Estimated by a model fitted to DFT

Q: What does ML-estimated HSE06 give for a single C atom replacing O and one K atom in place of a host Al atom side by side in α-Al2O3?
A: The charge-conserving binding energy for C_O(0) + K_Al(-2) → C_O–K_Al(-2) is 1 eV.

Q: What does ML-estimated HSE06 give for Li on Si's site next to a vacancy of O in orthorhombic Si2N2O?
A: The E_B (neutral) is 3.59 eV.